Estimates, from a fitted model

# ML-estimated thermal conductivity [W/mK]; ML-estimated ΔH_f [eV atom⁻¹]; ML-estimated atomic volume [Å³]; ML-estimated Young's modulus [GPa]
Ti5.024Si2.504Al0.4673Cu0.0047: 9.6, -0.73, 15.63, 230
Fe1.98Mn0.02SiO4: 2.96, -2.20, 10.86, 140
Na2As3Ge3: 2.41, -0.28, 24.0, 49
Zr0.7Ag0.3CoAs: 2.28, -0.66, 15.26, 180
MoPbInO6: 2.32, -1.74, 13.78, 110
Sc2Si2S7: 2.91, -1.43, 21.6, 65
CsPrSiSe4: 0.69, -1.48, 31.0, 31
TlBiSi2Se6: 0.52, -0.46, 26.9, 35
Ga0.8Co1.2CuS4: 2.98, -0.60, 16.77, 100
TiNiPb: 6.3, -0.33, 18.11, 140
K3InS3: 1.24, -1.29, 29.9, 26
ZrRuI4Br3: 0.82, -0.82, 34.5, 18
Ho2GeO5: 3.50, -3.28, 13.74, 140
PW0.02As0.98F10: 1.46, -2.45, 14.36, 14
CeCd2Si3OsO12: 2.94, -2.53, 12.43, 150
Na3In2SbTe2Se4: 0.488, -0.75, 28.3, 32